Estimated by a model fitted to DFT

| crystal | space group | system | method | remark | result |
|---|---|---|---|---|---|
| wurtzite GaN | - | nearest-neighbor pair of zirconium on the gallium site and an iron atom occupying a gallium site | ML-HSE06 | - | pair binding energy for a Fermi level at the valence band's top 0.09 eV |
| h-BN | P63/mmc | complex of C replacing a N atom and a Na_i interstitial | surrogate HSE06 | shallow levels aren't counted | transition level below conduction band (+1/0) 4.5 eV |
| TiO2 | I41/amd | interstitial Ta [+5], anatase | ML-HSE06 | - | rate-limiting migration barrier 2.41 eV |
| GaAs | - | diffusing Si interstitials, q = +4, zinc-blende | estimated r2SCAN | - | migration barrier 1.75 eV |
| monoclinic HfO2 | - | nearest-neighbour configuration of an interstitial Li atom and Cr at an interstitial site | ML-estimated HSE06 | - | binding energy associated with Cr_i(-1) + Li_i(+1) → Cr_i–Li_i(0) 0.56 eV |
| hafnon, HfSiO4 | - | W at a site normally held by Hf adjacent to Se occupying one O site | estimated HSE06 | - | binding energy of the pair in charge state -4 1.47 eV |
| 2H-MoS2 | P63/mmc | Al on Mo's site next to Sc on Mo's site | ML-HSE06 | shallow levels aren't counted | -2/-3 thermodynamic level (from VBM) 0.92 eV |
| 4H-SiC | - | Al on Si's site next to Pd on Si's site | ML-predicted HSE06 | - | energy released by the reaction Al_Si(-1) + Pd_Si(0) → Al_Si–Pd_Si(-1) 0.06 eV |
| Hf0.5Zr0.5O2 in hafnia's polar orthorhombic form, with Hf and Zr in alternate (001) planes | - | Al_Hf substitutional defect with the Sr_Hf substitutional defect as its nearest neighbour | ML-estimated HSE06 | - | binding energy (positive if they attract) (Fermi level at the conduction band's bottom) 0.09 eV |
| Si2N2O | Cmc21 | hafnium in place of one silicon atom beside carbon substituting for oxygen | ML-estimated HSE06 | - | binding energy associated with C_O(+1) + Hf_Si(0) → C_O–Hf_Si(+1) 0.29 eV |
| diamond-cubic Ge | Fd-3m | S_Ge-K_i pair | ML-predicted HSE06 | - | pair binding energy (S_Ge(0) + K_i(+1) + e⁻ → S_Ge–K_i(0)) 0.7 eV |
| zinc-blende GaSb | - | Lu_Ga–V_Ga complex carrying total charge +3 | ML-estimated r2SCAN | - | hopping barrier for long-range diffusion 1.84 eV |